Estimated by a model fitted to DFT

{"formula": "cubic TiRu(100)/cubic Ir3Ge7(100) interface", "xc": "estimated r2SCAN+rVV10", "work of interfacial separation [J m⁻²]": 4.09}
{"formula": "cubic Cu15Si4(110)/orthorhombic cobalt digermanide (201) interface", "xc": "estimated r2SCAN+rVV10", "work of interfacial separation [J m⁻²]": 2.44}
{"formula": "I4/mcm Mo5Si3(100) on P42/mnm MoO2(001)", "xc": "estimated r2SCAN+rVV10", "work of interfacial separation [J m⁻²]": 2.94}
{"formula": "orthorhombic SRO(100)/orthorhombic lanthanum indate (100) interface", "xc": "estimated r2SCAN+rVV10", "remark": "this method failed a lab check: work of separation", "work of interfacial separation [J m⁻²]": 3.02}